This document contains no calculations or measurements, only machine-learned estimates of what each named method would give. Some random noise has been added.

Estimated segregation energy (negative when the best interface site is more stable than a site inside the semiconductor) for gallium on a host lattice site at the interface between Y<sub>2</sub>Zr<sub>2</sub>O<sub>7</sub> and Si<sub>3</sub>Ge (001) (remark: an idealized interface; a learned potential made the glass) (ML-DFT (r2SCAN)): about -0.4 eV.
Density functional theory with ML-DFT (r2SCAN) puts the segregation energy per dopant atom for the Mg<sub>2</sub>La/Si (111) heterointerface hosting substitutional indium on the Si site (remark: an idealized interface) at -1.3 eV.
Result for palladium at an interstitial site where Yb (fcc) meets Ge (111) (remark: an idealized interface), ML-DFT (r2SCAN) level, segregation energy: about -2.41 eV.
Within ML-DFT (r2SCAN), the segregation energy (best interface site versus semiconductor bulk, negative values favour pile-up) for an interstitial scandium atom located at the Ge (111)/Zr<sub>2</sub>Si boundary (remark: an idealized interface) comes to -2.6 eV.
Our ML-DFT (r2SCAN) estimate of the segregation energy (dopant energy at the best interface site minus that inside the semiconductor) for boron at an interstitial site at the Si (100) face beneath a layer of Nb (remark: an idealized interface) is -4.19 eV.
If you need the dopant segregation energy (best interface site relative to the semiconductor interior, negative if the interface is preferred) for an extra copper atom between lattice sites at the interface of Gd<sub>5</sub>Si<sub>3</sub> on Si (111) (remark: an idealized interface), ML-DFT (r2SCAN) gives -1.63 eV.
